Estimates from a network trained on simulations.

Calculations on the zirconium titanium aluminum antimonide Zr3Ti3AlSb2 (P-62m) with ML-r2SCAN yield a bulk modulus divided by modulus of rigidity of 1.83.